# Surrogate-model predictions for real and hypothetical materials (not first-principles results)

[ML-r²SCAN+rVV10 with HSE06 band edges] Na₂O (110) [Fm-3m]/GeSb₂Te₄ (0001) [R-3m]: VBM of Na₂O relative to GeSb₂Te₄ = -1.05 eV
[ML-r²SCAN+rVV10 with HSE06 band edges] ScN (100) [Fm-3m]/Cu₂ZnSnS₄ (001) [I-4]: VBM of ScN relative to Cu₂ZnSnS₄ = 0.06 eV